Within ML-r²SCAN+rVV10 with HSE06 band edges, monolayer phosphorene on TaN(110) (remark: this method failed a lab check) is found to have an n-type Schottky barrier of 0.57 eV.
MgTl2Se2 (#166) was studied in ML-r²SCAN+rVV10, where its effective mass of electrons equals 0.33 m₀.
N44H32 (#2) was studied in ML-HSE, where its estimated energy band gap equals 5.18 eV.
Within ML-r²SCAN+U and HSE06, Na2Ni4MoO9 (C2) is found to have a static relative permittivity of 11.4.
Within ML-HSE, Ca2O2Br2 (#12) is found to have an estimated energy band gap of 4.64 eV.
PdPtI4 (#2) was studied in ML-r²SCAN+U+rVV10, where its hole mass equals 1.31 m₀.
ZnZr(PO4)2 (C2/m) was studied in ML-r²SCAN, where its effective mass of electrons equals 1.94 m₀.
Within ML-r²SCAN, the Zr/AlGaSb2(110) contact is found to have an energy per unit interface area of -0.55 J m-2.
Within ML-r²SCAN, the As_Ca–Ca_As double antisite in Ca11As4Se5 (#2) (charge: 0) is found to have a formation energy of a pair of neighbouring anti-site defects of 5.45 eV.
In on Cd's site in MgCdTe2 (Pmc21) (in the growth that favours it most) was studied in ML-r²SCAN+rVV10 with HSE06 band edges (remark: further charges may be stable), where its defect formation energy E^f for a mid-gap Fermi level equals 0.18 eV.
Within ML-r²SCAN, non-crystalline Y0.5La0.3Si0.2O1.048N0.368 (remark: a learned potential made the glass) is found to have an estimated bandgap with tail states of 2.96 eV.
Within ML-HSE, the Li_Mg defect in Mg3TeSe2 (#9) (remark: further charges may be stable) is found to have a (0/-) charge transition level above the VBM of 0.78 eV.